Estimates for ideal, clean interfaces

Pd4Se(001) on top of Ti2AlN(0001) was studied in estimated r²SCAN+rVV10, where its work of separation W_sep equals 5.21 J m⁻². Within estimated r²SCAN+rVV10, BeSe(110) on top of AlGaN2(100) [wurtzite (11-20)] is found to have a work of separation W_sep of 0.75 J m⁻². Ti2O3(0001) on top of PdAs2(100) was studied in estimated r²SCAN+rVV10, where its work of separation W_sep equals 2.13 J m⁻². Pd(100) on top of VNi3(001) was studied in estimated r²SCAN+rVV10, where its work of separation W_sep equals 5.18 J m⁻². Within estimated r²SCAN+rVV10, Nb3Se4(11-20) on top of Pt2Ge3(100) is found to have a work of separation W_sep of 1.31 J m⁻². HgIn(10-14) on top of SnF3(100) was studied in estimated r²SCAN+rVV10 (remark: this method failed a lab check: work of separation), where its work of separation W_sep equals 0.46 J m⁻². Within estimated r²SCAN+rVV10, NiS(10-11) on top of Mo2N(001) is found to have a work of separation W_sep of 2.34 J m⁻². PrOI(001) on top of BiSe2(100) was studied in estimated r²SCAN+rVV10, where its work of separation W_sep equals 0.27 J m⁻².